Estimates, from a fitted model

For each compound: ML-estimated Young's modulus [GPa]; ML-estimated volume per atom [Å³]; ML-estimated heat conductivity [W/m·K]; ML-estimated bulk modulus [GPa]
CCr₂Ru: 350 10.49 21.3 268
Ba(GdS₂)₂: 79 25.5 1.36 63
Er₂Pr₂Lu₂Si₆O₂₁: 160 12.95 2.72 150
Mn2VOs3Pt9: 300 14.55 17.1 260
Er-Co-Mg compound Er₃.₉CoMg₁.₁: 69 25.4 0.98 56
TaGeRh: 250 15.29 6.6 215
TiH₂F₆: 28 12.03 2.56 11.4
AgW3: 270 16.06 28.6 256
Fe-Pd compound Fe₄.₆₃Pd₃.₃₇: 170 13.43 58 168